Approximate values from a learned model for materials that may not exist:

ML-r2SCAN with HSE06 band edges gives a Bi substitutional on Pb in PbIn<sub>2</sub>S<sub>4</sub> (lead indium sulfide) in C2/m (remark: further charges may be stable) an acceptor ionization energy (0/-1) of 1.49 eV.